Formula; Symmetry; System; Theory; Remark; Result
melt-quenched amorphous Te48Se39Ge13; -; -; ML-r2SCAN+rVV10; a learned potential made the glass; formation energy 0.00 eV/atom
Al3NdCe2CaSiO12; C2/c; -; ML-r2SCAN+U+rVV10; -; bulk modulus 169 GPa
SrSi3C2; C2; -; ML-hybrid DFT (HSE06); -; predicted VBM–CBM gap 0.53 eV
BL MnAs2Te4; -; -; ML-r2SCAN+rVV10; this method failed a lab check; W_sep 0.332 J m-2
Ca7Pt5; Pmmn; -; ML-DFT (r2SCAN); -; bulk modulus 56 GPa
Re3WC2; P-3m1; (0001) surface; ML-DFT (r2SCAN); -; surface energy σ 3.57 J m-2
Rh5Cr5Al8HfY; P4/mmm; -; ML-r2SCAN, quasi-harmonic to first order; -; mean linear thermal expansion coefficient at 300 K from r2SCAN 9.8 ×10⁻⁶ K⁻¹
Dy3O; P21/m; (101) surface; ML-DFT (r2SCAN); -; E_vac − EF 3.10 eV
ZnHfAsN; R-3m; (10-10) surface; ML-DFT-PBEsol; -; E_vac − EF 4.34 eV
Fr2Te; Fm-3m; (331) surface, from the bulk band edges; ML-r2SCAN+rVV10; -; ionization potential (IP) 3.36 eV
Sn2Na2Se3; C2/c; -; ML-r2SCAN+rVV10; -; me* 0.37 m0
junction between LaxBi1−xScO3 (x = 0.5) and CaSnO3 on KTaO3(001); -; -; an ML model of a dielectric-dependent hybrid with spin–orbit coupling; this method failed a lab check; conduction band offset (CaSnO3 relative to La0.5Bi0.5ScO3) -0.62 eV